Properties predicted by machine learning for real and hypothetical materials (not simulated directly).

Compound	Functional	Remark	Formation energy [eV/atom]
non-crystalline Mg0.6Zn0.4O	ML-r2SCAN+rVV10	a learned potential made the glass	-2.3
amorphous C50B32N18 at 2.652 g/cm³	ML-r2SCAN+rVV10	a learned potential made the glass	0.0
amorphous As40La29Te31	ML-r2SCAN+rVV10	a learned potential made the glass	-0.9
amorphous Ni70Ti30 oxide	ML-r2SCAN+rVV10	a learned potential made the glass	-2.2
non-crystalline Sn0.81In0.12Si0.07O1.94	ML-r2SCAN+rVV10	a learned potential made the glass	-1.8
non-crystalline lanthanum calcium oxynitride (Ca/(La+Ca) = 0.42, N/(N+O) = 0.5)	ML-r2SCAN+rVV10	a learned potential made the glass	-2.2
amorphous Mo82P18 oxide	ML-r2SCAN+rVV10	a learned potential made the glass	-2.2
amorphous Al60Ge26Y14 oxide	ML-r2SCAN+rVV10	a learned potential made the glass	-2.9
a-Co0.79B0.11Zr0.1	ML-r²SCAN	a learned potential made the glass	0.0
non-crystalline Hf0.66Si0.18Sr0.11Ti0.05O1.89	ML-r2SCAN+rVV10	a learned potential made the glass	-3.5
amorphous Zr49Si31Bi20 oxide	ML-r2SCAN+rVV10	a learned potential made the glass	-3.0
non-crystalline As0.67Si0.24Ge0.09	ML-r2SCAN+rVV10	a learned potential made the glass	0.0
non-crystalline hafnium lanthanum zirconium oxynitride (La/(Hf+La+Zr) = 0.35, Zr/(Hf+La+Zr) = 0.19, N/(N+O) = 0.48)	ML-r2SCAN+rVV10	a learned potential made the glass	-2.7
non-crystalline Hf0.78Sr0.15Na0.07O1.75	ML-r2SCAN+rVV10	a learned potential made the glass	-3.6
amorphous Ge38Zn27W20Sn15 oxide	ML-r2SCAN+rVV10	a learned potential made the glass	-1.8
non-crystalline H0.39C0.26Si0.21O0.14 (ρ = 2.284 g/cm³)	ML-r2SCAN+rVV10	a learned potential made the glass	-0.6
amorphous Al60Ta40 oxynitride with 27% N	ML-r2SCAN+rVV10	a learned potential made the glass	-2.6
non-crystalline Zr0.69Hf0.21Ba0.1O1.9	ML-r2SCAN+rVV10	a learned potential made the glass	-3.7
non-crystalline magnesium boron gallium oxynitride (B/(Mg+B+Ga) = 0.32, Ga/(Mg+B+Ga) = 0.16, N/(N+O) = 0.33)	ML-r2SCAN+rVV10	a learned potential made the glass	-2.1
non-crystalline S0.42Te0.31Ba0.27	ML-r2SCAN+rVV10	a learned potential made the glass	-0.9
a-Al0.92Cu0.08 (ρ = 2.349 g/cm³)	ML-r2SCAN+rVV10	a learned potential made the glass	0.1
non-crystalline Se0.52Ge0.35Ga0.13	ML-r2SCAN+rVV10	a learned potential made the glass	-0.3
non-crystalline Te0.54Zn0.41La0.05O1.56	ML-r2SCAN+rVV10	a learned potential made the glass	-1.4
non-crystalline Mg0.39Al0.25Ta0.25Ti0.11O1.61	ML-r2SCAN+rVV10	a learned potential made the glass	-3.1